Machine-learning estimates, not calculations

Co2MnSn(110)/TaRu(101) interface; ML-estimated r2SCAN+rVV10; work of separation: 4.17 J/m^2
MoC(10-10)/SmSF(001) interface; ML-estimated r2SCAN+rVV10 (remark: this method failed a lab check: work of separation); work of separation: 1.09 J/m^2
Ti2AlN(0001)/TiIr3(111) interface; ML-estimated r2SCAN+rVV10; work of separation: 5.92 J/m^2
Re(10-11)/CaCN2(01-12) interface; ML-estimated r2SCAN+rVV10 (remark: this method failed a lab check: work of separation); work of separation: 1.19 J/m^2
Nb5B6(010)/RuTe2(110) interface; ML-estimated r2SCAN+rVV10 (remark: this method failed a lab check: work of separation); work of separation: 3.43 J/m^2
TmAu(111)/RhSi(111) interface; ML-estimated r2SCAN+rVV10; work of separation: 3.24 J/m^2
CuAu(101)/Cu2CdSnS4(001) interface; ML-estimated r2SCAN+rVV10 (remark: this method failed a lab check: work of separation); work of separation: 0.95 J/m^2
HfRu(111)/Ba2NF(10-14) interface; ML-estimated r2SCAN+rVV10 (remark: this method failed a lab check: work of separation); work of separation: 1.94 J/m^2
Cu2SiS3(010)/Bi2GeTe4(0001) interface; ML-estimated r2SCAN+rVV10; work of separation: 0.26 J/m^2
Pb(100)/BaTiF6(10-10) interface; ML-estimated r2SCAN+rVV10 (remark: this method failed a lab check: work of separation); work of separation: 0.24 J/m^2
AgInS2(110)/Ag2O(110) interface; ML-estimated r2SCAN+rVV10; work of separation: 1.24 J/m^2
V8N(100)/Ni(111) interface; ML-estimated r2SCAN+rVV10; work of separation: 5.43 J/m^2